Surrogate-model predictions

ZrO2 in P21/c, Te migration by the interstitial mechanism, monoclinic, charge +2; ML-DFT (r2SCAN); migration barrier: 2.35 eV
ZnSe in F-43m, Sb migration by the interstitial mechanism, zinc-blende, charge +1; ML-estimated hybrid DFT (HSE06); migration barrier: 0.68 eV
Cu2O in Pn-3m, Mn migration by the interstitial mechanism, cuprite, charge +2; ML-predicted hybrid DFT (HSE06); migration barrier: 0.47 eV
rutile tin dioxide in P4<sub>2</sub>/mnm, K diffusing interstitially, q=+1; ML-predicted DFT (r2SCAN); migration barrier: 0.37 eV
zinc-blende indium phosphide in F-43m, vanadium diffusing interstitially, q=+1; surrogate DFT (r2SCAN); migration barrier: 1.02 eV
ordered ferroelectric HZO in Pc, Ca diffusing interstitially, q=+2; estimated DFT (r2SCAN); migration barrier: 2.1 eV
4H-silicon carbide in P6<sub>3</sub>mc, In diffusing interstitially, q=+1; ML-predicted hybrid DFT (HSE06); migration barrier: 2.42 eV
ordered crystalline IGZO in P2/m, W diffusing interstitially, q=+3; ML-hybrid DFT (HSE06); migration barrier: 1.34 eV